A fitted model's guesses for materials that may not exist (not calculations).

ML-r²SCAN+rVV10 predicts that W (110) [Im-3m] grown on Ba₃V₂O₈ (01-12) [R-3m] (remark: this method failed a lab check) has an ideal work of separation of 1.22 J m⁻².